These calculated values have been blurred a little, so none is exact

At the approximate HSE06 level, F(i)-Al(Si) in 4H-silicon carbide shows a binding energy of the complex for Fermi level at the conduction band minimum (positive = bound) of -0.07 eV. At the approximate HSE06 level, Zr(Hf)-Ti(Hf) in m-hafnium oxide shows a binding energy of the complex for Fermi level in the middle of the gap (positive = bound) of -0.02 eV. According to approximate HSE06, Y(Ti)-Al(Ti) in anatase (titanium dioxide) has a binding energy of the complex for (Al(Ti)-Y(Ti))[−2] from Al(Ti)[−1] + Y(Ti)[−1] (positive = bound) of -0.07 eV. According to approximate HSE06, V(F)-Y(Ca) in calcium fluoride [Fm-3m] has a binding energy of the complex for neutral defects (positive = bound) of 1.14 eV. At the approximate HSE06 level, Sn(Zn)-Li(Zn) in B4 zinc oxide (remark: Li_Zn probably holds its hole too weakly here) shows a binding energy of the complex for (Li(Zn)-Sn(Zn))[+1] from Li(Zn)[−1] + Sn(Zn)[+2] (positive = bound) of 0.96 eV. According to approximate HSE06, N(O)-La(Zr) in ordered Hf0.5Zr0.5O2 [Pc] (atomically ordered alloy) has a binding energy of the complex for Fermi level at the conduction band minimum (positive = bound) of -0.5 eV. At the approximate HSE06 level, Sn(Ga)-C(N) in wurtzite gallium nitride [P63mc] shows a binding energy of the complex for (C(N)-Sn(Ga))[+1] from C(N)[0] + Sn(Ga)[+1] (positive = bound) of 0.01 eV. According to approximate HSE06, Ge on Si's site next to interstitial Fe in diamond cubic Si [Fd-3m] has a binding energy of the complex for (Ge(Si)-Fe(i))[0] from Ge(Si)[0] + Fe(i)[0] (positive = bound) of -0.41 eV.